Surrogate-model predictions

Calculations on Ca on Hf's site next to interstitial C in monoclinic HfO2 [P21/c] with ML-estimated HSE06 yield a binding energy (positive if they attract) (Ca_Hf(-2) + C_i(0) → Ca_Hf–C_i(-2)) of 0.65 eV.
With ML-estimated HSE06, we obtain for the (Fe_Al–B_Al) defect complex in wurtzite AlN [P6₃mc, no. 186] a binding energy (positive if they attract) (B_Al(0) + Fe_Al(0) → B_Al–Fe_Al(0)) of 0.15 eV.
With ML-predicted HSE06, we obtain for the (Gaᵢ–Fᵢ) defect complex in β-Ga₂O₃ a binding energy (positive if they attract) (F_i(-1) + Ga_i(+1) → F_i–Ga_i(0)) of 0.88 eV.
Calculations on the (Hᵢ–Nb_Si) defect complex in beta-Si₃N₄ with ML-predicted HSE06 yield a binding energy (positive if they attract) (Nb_Si(+1) + H_i(+1) → Nb_Si–H_i(+2)) of -0.48 eV.
With ML-estimated HSE06, we obtain for the (v_Hf–Sc_Hf) defect complex in HfZrO₄ [Pc, no. 7] (an ordered alloy) a binding energy (positive if they attract) (Sc_Hf(-1) + v_Hf(-1) → Sc_Hf–v_Hf(-2)) of 0.04 eV.
Calculations on the (Oᵢ–Zn_Ga) defect complex in hexagonal GaN with ML-estimated HSE06 yield a binding energy (positive if they attract) (Zn_Ga(-1) + O_i(0) → Zn_Ga–O_i(-1)) of 0.16 eV.
Calculations on Cl on P's site next to interstitial Cu in zinc-blende InP [F-43m] with ML-estimated HSE06 yield a binding energy (positive if they attract) (between neutral defects) of 0.29 eV.
Calculations on a vacancy of C next to interstitial K in C [Fd-3m] with ML-estimated HSE06 yield a binding energy (positive if they attract) (Fermi level at mid-gap) of 4.89 eV.
With ML-estimated HSE06, we obtain for the (N_O–N_O) defect complex in rutile SnO₂ [P4₂/mnm, no. 136] a binding energy (positive if they attract) (Fermi level at the valence band's top) of -0.19 eV.
Calculations on the (Liᵢ–Feᵢ) defect complex in diamond cubic Si [Fd-3m, no. 227] with ML-predicted HSE06 yield a binding energy (positive if they attract) (between neutral defects) of 0.17 eV.
With ML-estimated HSE06, we obtain for the (v_O–Na_Si) defect complex in quartz (SiO₂) [P3₂21, no. 154] a binding energy (positive if they attract) (Na_Si(-1) + v_O(0) → Na_Si–v_O(-1)) of 5.06 eV.
Calculations on the (Kᵢ–O_C) defect complex in 4H-SiC with ML-estimated HSE06 yield a binding energy (positive if they attract) (between neutral defects) of 1.03 eV.